Calculated results with some random noise added

monoclinic HfO2 (space group P21/c), Lu on Hf's site next to Zr on Hf's site | approximate HSE06 | binding energy (positive if they attract) (Fermi level at mid-gap): -0.06 eV
monoclinic ZrO$_{2}$, aluminum atom occupying a zirconium lattice site neighboring an yttrium atom occupying a zirconium lattice site | approximate HSE06 (remark: the host may rearrange around Al_Zr–Y_Zr(0); the host may rearrange around Al_Zr(+1); the host may rearrange around Y_Zr(+1)) | binding energy (positive if they attract) (Fermi level at the host's own trapped hole's level): 1.36 eV